Q: What does ML-HSE06 with spin–orbit coupling give for the junction between SiSn (Sn content 6.25%) and SiGe (Ge content 62.5%) (substrate: Si0.5625Ge0.4375(001)) (remark: this method failed a lab check)?
A: The electron barrier from the first layer into the second is 0.36 eV.

Q: What does ML-HSE06 give for a Si-on-Ge antisite in ordered Sr3BeSi0.5Ge0.5P4 (Pc, monoclinic) (remark: further charges may be stable)?
A: The transition level above valence band (0/-1) is 1.54 eV.